ML-DFT-HSE06 gives the (102̄) monoclinic VSbO₅ surface in P2₁ (from the bulk band edges) an E_vac − E_VBM of 9.95 eV.
ML-DFT-r2SCAN gives La2Sn5 on Si(001), with segregated H an interfacial energy per unit area (γ_int) of 0.55 J m-2.
ML-r2SCAN and r2SCAN+rVV10 gives monoclinic Ag₂Nb₂Se₆ in P2₁/c a static εr of 20.7.
ML-DFT-r2SCAN gives orthorhombic BaSrMg₂Bi in Fdd2 a predicted energy band gap of 0.00 eV.
ML-r2SCAN+rVV10 predicts that orthorhombic Na₂Sb₂Ba₄Ag₄Po₃Te₉ in Imm2 has a bulk modulus B of 35.3 GPa.
ML-DFT-r2SCAN gives the (110) orthorhombic Sc₂Si surface in Pnma a work function Φ of 3.34 eV.
ML-r2SCAN+rVV10 with HSE06 band edges predicts that P4/mmm TiAl (101) deposited on R3̄m KHoS₂ (101̄4) (remark: this method failed a lab check; 4f levels left out) has an n-type Schottky barrier height of 0.52 eV.
ML-DFT-r2SCAN gives Tc-doped Pt at 800 K a free energy change per solute atom on segregation from the bulk to grain boundaries of 0.02 eV.
ML-DFT-r2SCAN gives the HfNi₂Si₂/GaSb (001) metal-semiconductor junction an interfacial energy per unit area (γ_int) of 1.16 J m-2.
ML-HSE06+SOC gives the Si₁₋ₓGeₓ (x = 0.40625)–In₀.₁₈₇₅Al₀.₂₅Ga₀.₅₆₂₅As heterointerface, coherently strained to (110)-oriented Ge (remark: this method failed a lab check) an Ev(Si₀.₅₉₃₇₅Ge₀.₄₀₆₂₅) - Ev(In₀.₁₈₇₅Al₀.₂₅Ga₀.₅₆₂₅As) of 0.24 eV.
ML-r2SCAN+rVV10 predicts that a-Se₀.₆₃Nb₀.₂₄S₀.₁₃ (remark: a learned potential made the glass) has a formation energy E_f of -0.57 eV per atom.
ML-DFT-r2SCAN gives Co/Ru site exchange in hexagonal RuCo₇ in P6̄m2 (charge: 0) a ΔE for site exchange of a nearby atom pair of -0.28 eV.